| compound | symmetry | functional | result |
|---|---|---|---|
| Co₄PdTe₅ | #123 | ML-r²SCAN | maximum plasma frequency 3.6 eV |
| BaPb₄Se₅ | #71 | ML-r²SCAN+rVV10 | c-axis electron effective mass 1.0 m_0 |
| CoMoO₆Se | #18 | ML-r²SCAN+U+rVV10 shifted to the HSE06 gap | real refractive index (589 nm) 2.3 |
| ZrMn3B2 | P6/mmm | ML-r²SCAN | unscreened Drude ħω_p 4.0 eV |
| GaY₂Zn₂ | #12 | ML-r²SCAN | unscreened Drude ħω_p 2.8 eV |
| Ba₁₇O₄₆Ti₁₄ | #71 | ML-r²SCAN+U | net magnetization 0.00 μ_B/atom |
| Cd₂Ga₂Se₅ | #160 | ML-r²SCAN+rVV10 | predicted V(dE_g/dV) -2.8 eV |